Cs2NbCl5F (I4mm), (001) surface by ML-r²SCAN+rVV10 → ionization energy 4.05 eV
NaCu3Te2 (R-3m, rhombohedral), (01-12) surface by ML-r²SCAN+rVV10 → ionization energy 3.99 eV
Ra2PbSnO6 (Fm-3m, cubic), (3 3 1) surface by ML-r2SCAN → ionization energy 5.22 eV
cadmium(II) bromide (CdBr2) (Pa-3, cubic), (1 0 0) surface by ML-r²SCAN+rVV10 → ionization energy 7.03 eV